# Neural-network predictions for materials that may not exist (not calculations)

Formula  Space group  Theory  Cohesive energy [eV/atom]
Cs3Pd4Ag32  P2/m  ML-DFT-r2SCAN  2.84
LaBi3Se6  R3  ML-r²SCAN+rVV10  3.66
Cu8Sb  I4/mmm  ML-DFT-r2SCAN  3.67
LiYOS  R3m  ML-DFT-r2SCAN  5.56
Rb3PuCl7  Cm  ML-r²SCAN+rVV10  3.63
Ti2CoIr5B2  Cc  ML-DFT-r2SCAN  6.85
Al2WO5  C2  ML-DFT-r2SCAN  6.46
HgNbSe2  P3m1  ML-r²SCAN+rVV10  4.06
PdCo2Pt  P4/mmm  ML-DFT-r2SCAN  4.86
SbGa2Al  C2/m  ML-DFT-r2SCAN  3.02
Y3Hf5N9  Cm  ML-DFT-r2SCAN  7.05
ZrPt5Ti2  Pbam  ML-DFT-r2SCAN  6.51